All results below come from a machine-learned surrogate that estimates what the named method would give; none is a calculation or measurement. Some random noise has been added.

Surrogate r²SCAN puts the relaxed film-substrate work of separation for Ag (111) on W5Si3-structured Mo$_5$Si$_3$ (101) with S at 0.20 monolayer coverage between them (remark: not checked against measurements) at 1.04 J/m².
In the surrogate r2SCAN+rVV10 description of Ag (111)/α-MoB-structured MoB (112) with 8.7 atoms/nm² of S between film and substrate (remark: this method has passed no lab check, and failed one on pairs that react), the relaxed film-substrate work of separation is 0.70 J/m².
Next is the RuAl (110)/orthorhombic perovskite-structured SrHfO$_3$ (001) stack with 7.4 atoms/nm² of H between the layers (remark: not checked against measurements), where surrogate r²SCAN puts the interfacial work of separation at 0.7 J/m².
Method: surrogate r2SCAN+rVV10; property: interfacial work of separation (both surfaces relaxed, impurity retained by the one that binds it more strongly); structure: the interface between Cr (110) and N-terminated antiperovskite-structured Ti$_3$AlN (001) containing Cl at a dose of 3.0e14 cm^-2 (remark: this method has passed no lab check, and failed one on pairs that react); value: about 1.8 J/m².
Within surrogate r²SCAN, the impurity-modified work of separation for the NiAl (110)/rutile-structured MgF$_2$ (100) junction incorporating 6.4 atoms/nm² of Al (remark: not checked against measurements) comes to 0.3 J/m².
The surrogate r2SCAN+rVV10 data give the work of separation after relaxation for the TiAl (101)/Ti-terminated 211 MAX-structured Ti$_2$SnC (0001) interface after the addition of 11.6 atoms/nm² of B (remark: this method has passed no lab check, and failed one on pairs that react) as 4.9 J/m².
In this work, the work of separation (relaxed separated slabs minus the joined interface, per unit area, with the impurity on its preferred side) for Nb (110) in contact with ζ-Fe2N-structured Mo$_2$C (111) across an interface containing H at 3/4 monolayer coverage (remark: this method has passed no lab check, and failed one on pairs that react) at the surrogate r2SCAN+rVV10 level is 3.1 J/m².
Surrogate r²SCAN relaxed interfacial work of separation for an overlayer of Ru (0001) on tugarinovite-structured MoO$_2$ (-101) with a sheet density of 7.4e14 O atoms per cm² at the buried interface (remark: not checked against measurements): 0.63 J/m².
The short answer is that the surrogate r²SCAN work of separation (relaxed, with the impurity staying on whichever surface gives the lower energy) for Hf (0001) in contact with rock salt-structured LiCl (001) across an interface containing C at a coverage of 0.40 ML (remark: not checked against measurements) is 0.41 J/m².
The short answer is that the surrogate r2SCAN+rVV10 interfacial work of separation (both surfaces relaxed, impurity retained by the one that binds it more strongly) for TiSi$_2$ (111) (C49 type) covered first with 0.62 ML of F and then with Cu$_3$Au (111) (remark: this method has passed no lab check, and failed one on pairs that react) is 0.4 J/m².
Modelling rhombohedral perovskite-structured LaAlO$_3$ (11-20) coated with Na (110), with 1.2e15 atoms/cm² of Cl at the boundary (remark: this method failed a lab check: a work of adhesion's change between two substrates) with surrogate r2SCAN+rVV10, one finds that the relaxed adhesion energy (work per area to split the interface, minimized over which surface keeps the impurity) is about 0.9 J/m².
